{"formula": "rhombohedral KTbS₂", "sg": "R3̄m", "case": "Y atom occupying a K lattice site (Y(K)), under the most favorable growth conditions for the defect", "xc": "ML-r²SCAN+rVV10 with HSE06 band edges", "remark": "further charges may be stable", "formation energy with Fermi level at valence band top (charge 0) [eV]": 1.48}
{"formula": "HoHg (100) (Pm3̄m)/SrCO₃ (100) (Pnma) interface", "xc": "ML-r²SCAN+rVV10 with HSE06 band edges", "remark": "this method failed a lab check; 4f levels left out", "hole barrier [eV]": 5.46}
{"formula": "orthorhombic Na₃NbSe₂S₂", "sg": "Fmm2", "xc": "ML-r²SCAN+rVV10 shifted to the HSE06 gap", "estimated onset above band gap [eV]": 0.167}
{"formula": "tetragonal Y₂CdS₃", "sg": "I4/mmm", "xc": "ML-r²SCAN", "permittivity at 633 nm (ε2)": 4.9}
{"formula": "monoclinic ZrTa₂C₃", "sg": "C2/c", "xc": "ML-r²SCAN", "states at Fermi level with spin-orbit coupling [per eV per atom]": 0.269}
{"formula": "orthorhombic Ba₃Hf₂Cu₇O₁₂", "sg": "Pnma", "xc": "ML-r²SCAN shifted to the HSE06 gap", "refractive index at 589 nm": 2.47}
{"formula": "LaTiPd2Ga4", "sg": "Amm2", "xc": "ML-r²SCAN", "Debye temperature [K]": 302}
{"formula": "triclinic BaGa₂SiS₆", "sg": "P1", "case": "at a temperature of 300 K", "xc": "ML-r²SCAN", "lattice thermal conductivity (c) [W/(m K)]": 1.20}